Estimated by a model fitted to DFT

Calculations on a film of NbSi₂(10-10) (P6₂22) on LaPt₂(110) (Fd-3m) with ML-predicted r²SCAN+rVV10 yield a separation work of 3.4 J m⁻².

Calculations on a film of CuAu₃(100) (Pm-3m) on Sr₂NI(0001) (R-3m) with ML-predicted r²SCAN+rVV10 (remark: this method failed a lab check: work of separation) yield a separation work of 0.8 J m⁻².

With ML-predicted r²SCAN+rVV10, we obtain for a film of TiSb₂(112) (I4/mcm) on TiO₂(101) (P4₂/mnm) (remark: this method failed a lab check: work of separation) a separation work of 1.35 J m⁻².

Calculations on a film of CuInSe₂(101) (I-42d) on MgCN₂(01-12) (R-3m) with ML-predicted r²SCAN+rVV10 yield a separation work of 0.43 J m⁻².

With ML-predicted r²SCAN+rVV10, we obtain for Im-3m Na(110) on R-3m Bi2Te3(0001) (remark: this method failed a lab check: work of separation) a separation work of 0.77 J m⁻².

With ML-predicted r²SCAN+rVV10, we obtain for Fm-3m SrO(100) on F-43m LiAlSi(100) a separation work of 1.55 J m⁻².

With ML-predicted r²SCAN+rVV10, we obtain for a film of Rh(100) (Fm-3m) on FeAs₂(101) (Pnnm) (remark: this method failed a lab check: work of separation) a separation work of 3.72 J m⁻².

Calculations on Fm-3m Cs2TeCl6(100) on Pna21 CdP2(100) with ML-predicted r²SCAN+rVV10 yield a separation work of 0.27 J m⁻².

Calculations on a film of Pt₂Si(101) (I4/mmm) on Ni₃N(0001) (P6₃22) with ML-predicted r²SCAN+rVV10 yield a separation work of 3.61 J m⁻².

Calculations on a film of MgPd(111) (Pm-3m) on BN(111)B (F-43m) with ML-predicted r²SCAN+rVV10 (remark: this method failed a lab check: work of separation) yield a separation work of 2.85 J m⁻².

With ML-predicted r²SCAN+rVV10, we obtain for R-3c Zr3O(0001) on Pnma Cr3C2(001) a separation work of 4.9 J m⁻².

Calculations on a film of Ti₂C(111) (Fd-3m) on MgBe₂N₂(0001) (P-3m1) with ML-predicted r²SCAN+rVV10 (remark: this method failed a lab check: work of separation) yield a separation work of 3.38 J m⁻².